Surrogate-model predictions

Calculations on the Se_As-V_Ga complex in zinc-blende GaAs with ML-predicted HSE06 (remark: shallow levels aren't counted) yield a 0/-1 ionization level above the VBM of 0.23 eV.

Calculations on Cl substituting for O paired with Fe replacing an Al atom in α-Al2O3 (R-3c) with surrogate HSE06 yield a charge-conserving binding energy for Cl_O(-1) + Fe_Al(-1) → Cl_O–Fe_Al(-2) of 1.78 eV.

Calculations on the 1NN complex of La at a site normally held by Zn with the Si-on-Se substitution in zinc-blende ZnSe with surrogate HSE06 (remark: shallow levels aren't counted) yield a 0/-1 thermodynamic level (from VBM) of 1.11 eV.

Calculations on one Mg atom in place of a host Ga atom directly beside the Ge_In substitutional defect in crystalline InGaZnO4, with Ga and Zn ordered in rows with ML-predicted HSE06 (remark: shallow levels aren't counted) yield a transition level above valence band (+1/0) of 0.17 eV.